| crystal | symmetry | system | theory | remark | result |
|---|---|---|---|---|---|
| Th4V2Ni2Si6CS2 | I4/mmm | (001) surface | ML-r²SCAN | - | E_vac − EF 4.10 eV |
| CuNiGe | P-62m | (20-21) surface | ML-r²SCAN | - | E_vac − EF 4.74 eV |
| InAlAs (18.75% In)/AlAsP (75% P) heterojunction, strained to GaAs (001) | - | - | ML-HSE06 + spin-orbit coupling | this method failed a lab check | CBO (AlAs0.25P0.75 relative to In0.1875Al0.8125As) -0.40 eV |
| melt-quenched amorphous 80.6SiO2-14.7MgO-4.7Al2O3 (mol%) | - | - | ML-r2SCAN+rVV10 | a learned potential made the glass | E-modulus 74 GPa |
| melt-quenched amorphous 58.6Nb2O5-13.8In2O3-27.6MgO (mol%) | - | - | ML-r2SCAN+rVV10 | a learned potential made the glass | energy of formation -2.75 eV atom⁻¹ |
| tetragonal CuAl2(110) deposited on anosovite-type Ta3N5(110) | - | - | ML-r2SCAN+rVV10 | this method failed a lab check | work of separation (WoS) 1.76 J m-2 |
| a-SiO2/(Gd,Zr)Ox/a-HfO2 (Gd:Zr = 50:50 in the interlayer) | - | - | ML-r²SCAN | a learned potential made the glass; this method failed a lab check; the HfO2 is largely crystalline | shift in threshold voltage -0.257 V |
| melt-quenched amorphous 48Al2O3-42.5SiO2-9.4Sc2O3 (mol%) | - | - | an ML model of a learned potential | - | mass per unit volume 2.80 g/cm^3 |
| LaIrSi | Pnma | - | ML-r²SCAN | - | bulk modulus B 117 GPa |
| Mg15Al18In2O44 | C2/m | - | ML-r²SCAN | - | high-frequency dielectric constant ε∞ 3.16 |
| InRhIrGa | F-43m | - | ML-r²SCAN | - | E_form -0.41 eV atom⁻¹ |
| NaBiCr2O8 | C2/m | - | ML-HSE | - | high-frequency dielectric constant ε∞ 3.88 |
| AgAl4 | Immm | (013) facet | ML-r²SCAN | - | γ_surf 0.87 J m-2 |
| melt-quenched amorphous Al0.73La0.27O0.051N0.966 | - | - | ML-r2SCAN+rVV10 | a learned potential made the glass | density (d) 4.34 g/cm^3 |
| NdGa6BiB4O18 | P-1 | - | ML-r2SCAN+rVV10 | - | hole mass 5.6 m_e |
| V3Ir | Pm-3n | vanadium vacancy hopping, path: the easiest | ML-r2SCAN on a learned potential's paths | - | migration energy ΔEm 0.83 eV |